Output of a DFT surrogate for known or invented materials (not simulated directly).

formula	symmetry	case	method	remark	result
silver gallium disulfide	I-42d, no. 122	-	ML-r2SCAN	-	phonon free energy Fph(50 K) 35 meV per atom
intermetallic LaIn4	Imma, no. 74	-	ML-r2SCAN	-	ρ 7.5 g/cc
GaP/GaAs0.5625P0.4375 on GaP(001)	-	-	ML-HSE06 with spin–orbit coupling	-	estimated Eg(first layer) 2.2 eV
AgAsS2	C2/c, no. 15	S(As), in the growth that favours it most	ML-r²SCAN with HSE06 band edges	further charges may be stable	formation energy at the VBM for charge state -1 2.0 eV
NH4ZrSnF7	Pmna	-	ML-r2SCAN	-	m*_DOS (electrons) 9 mₑ
Ca2Mg5As3N2	I4/mmm	-	ML-r2SCAN	-	second-order elastic constant C44 48 GPa
intermetallic Sc4RuSn3	Pmm2, no. 25	-	ML-r2SCAN	-	bulk modulus (K) 83 GPa
Br6Po2Ta	Cmmm, no. 65	-	ML-r²SCAN+rVV10 shifted to the HSE06 gap	-	photon energy hν at the 10 per micron onset of direct absorption 1.5 eV
AgAsS3Sr	P2_1/m, no. 11	-	ML-r2SCAN	-	position of the strongest infrared absorption band 136 cm-1
Li2AgThCl8 (lithium silver thorium chloride)	P-1, no. 2	-	ML-r²SCAN+rVV10 shifted to the HSE06 gap	-	photon energy hν at the 10 per micron onset of direct absorption 1.8 eV
MgMnO8P2Sr	P-1, no. 2	-	ML-r²SCAN+U	-	energy separation to the next valence band of the same spin 0.02 eV
La2NiSnO6 (lanthanum nickel tin oxide)	R-3, no. 148	-	ML-r²SCAN+U and HSE06	-	maximum polar-mode LO frequency ωLO 668 cm-1